README: all listed values are machine-learned estimates of what the stated method would give and should not be cited as calculations or measurements. Some random noise has been added.

This section concerns Au (111) in contact with Sc₂O₃ (110) across an interface containing 13.2 Cl atoms per square nanometre (remark: not checked against measurements), whose relaxed separation work in surrogate r²SCAN is 0.39 J/m^2.
Within the surrogate r²SCAN approximation, the segregation energy (dopant energy at the best interface site minus that inside the semiconductor) for Bi substituting for Ge sitting between the Hf₅Si₃ film and the Ge (111) surface (remark: an idealized interface) takes the value -1.35 eV.
For Ni (111) bonded to IrO₂ (110) with 11.3 S atoms per square nanometre in between (remark: this method has passed no lab check, and failed one on pairs that react), surrogate r²SCAN+rVV10 gives the relaxed separation energy per unit area as about 1.3 J/m^2.
Method: surrogate r²SCAN+rVV10; property: relaxed separation work; structure: the interface between Cu (111) and NiGe (210) containing Mn at a coverage of 0.58 ML (remark: this method has passed no lab check, and failed one on pairs that react); value: 3.2 J/m^2.
Method: surrogate r²SCAN; property: interface segregation energy (referenced to the dopant inside the semiconductor, negative if the best interface site attracts it); structure: substitutional Bi on the Si site at the YGa₆/SiGe (110) interface (remark: an idealized interface); value: -0.9 eV.
